Neural-network predictions (not calculations).

Calculations on Sr7Cr4O16(PO4)2 [P-1] with ML-r2SCAN+U (remark: without LO-TO splitting) yield a highest zone-center phonon frequency of 1103 cm⁻¹.
With ML-r2SCAN meta-GGA, we obtain for As$_2$CuO$_6$ [C2/c, no. 15] (remark: without LO-TO splitting) a highest zone-center phonon frequency of 958 cm⁻¹.
With ML-r2SCAN+rVV10, we obtain for La2YEuTe6 [P21/c] (remark: without LO-TO splitting) a highest zone-center phonon frequency of 166 cm⁻¹.
With ML-r2SCAN+rVV10, we obtain for CuYTe2 [C2/m] (remark: without LO-TO splitting) a highest zone-center phonon frequency of 185 cm⁻¹.
Calculations on LiO$_8$RhS$_2$ [C2/m, no. 12] with ML-r2SCAN meta-GGA (remark: without LO-TO splitting) yield a highest zone-center phonon frequency of 1288 cm⁻¹.
Calculations on NaYSiS4 [P21] with ML-r2SCAN meta-GGA (remark: without LO-TO splitting) yield a highest zone-center phonon frequency of 569 cm⁻¹.
With ML-r2SCAN meta-GGA, we obtain for cesium niobate [P2$_1$/c, no. 14] (remark: without LO-TO splitting) a highest zone-center phonon frequency of 872 cm⁻¹.
With ML-r2SCAN+rVV10, we obtain for C10H6N6O3 [P-1] (remark: without LO-TO splitting) a highest zone-center phonon frequency of 3183 cm⁻¹.